VSi2 on GaN(10-10) by ML-DFT (r2SCAN) => interfacial energy γ 2.00 J/m2
TiCr2/AlSb (110) Schottky junction by ML-DFT (r2SCAN) => interfacial energy γ 0.69 J/m2
TiAl3/AlGaAs2 (110) Schottky junction by ML-DFT (r2SCAN) => interfacial energy γ 1.08 J/m2
YAu on AlGaN2(10-10) by ML-DFT (r2SCAN) => interfacial energy γ -0.28 J/m2
ScPd3/GaSb (110) Schottky junction by ML-DFT (r2SCAN) => interfacial energy γ 0.23 J/m2
LaSi/4H-SiC (0001) Schottky junction by ML-DFT (r2SCAN) => interfacial energy γ 1.82 J/m2
TiPt3/Si (001) Schottky junction by ML-DFT (r2SCAN) => interfacial energy γ -0.01 J/m2
Ti2AlC/In2AsP (110) Schottky junction by ML-DFT (r2SCAN) => interfacial energy γ -0.31 J/m2
HfRu/Si (001) Schottky junction by ML-DFT (r2SCAN) => interfacial energy γ 0.97 J/m2
RhSn2 on Ge(111) by ML-DFT (r2SCAN) => interfacial energy γ 0.64 J/m2
Cu2As on AlN(0001) by ML-DFT (r2SCAN) => interfacial energy γ 1.72 J/m2
ZrAg/GaP (001) Schottky junction by ML-DFT (r2SCAN) => interfacial energy γ -0.86 J/m2
V3Sb on GaN(10-10) by ML-DFT (r2SCAN) => interfacial energy γ 1.45 J/m2
Sr/AlGaSb2 (001) Schottky junction by ML-DFT (r2SCAN) => interfacial energy γ -2.60 J/m2
MgPd on SiGe(001) by ML-DFT (r2SCAN) => interfacial energy γ 0.54 J/m2
Y3Au2 on β-Ga2O3(-201) by ML-DFT (r2SCAN) => interfacial energy γ -5.17 J/m2
Ru2B3/GaN (0001) Schottky junction by ML-DFT (r2SCAN) => interfacial energy γ 1.63 J/m2
Au5Sn on ZnS(110) by ML-DFT (r2SCAN) => interfacial energy γ 0.58 J/m2
Sc3CoC4/AlN (000-1) Schottky junction by ML-DFT (r2SCAN) => interfacial energy γ 1.71 J/m2
CaAu5/AlGaN2 (000-1) Schottky junction by ML-DFT (r2SCAN) => interfacial energy γ 1.12 J/m2
ReO3/ZnO (000-1) Schottky junction by ML-DFT (r2SCAN) => interfacial energy γ 0.82 J/m2
Mo2B on AlGaAs2(110) by ML-DFT (r2SCAN) => interfacial energy γ 1.66 J/m2
VSi2 on InGaP2(110) by ML-DFT (r2SCAN) => interfacial energy γ 1.54 J/m2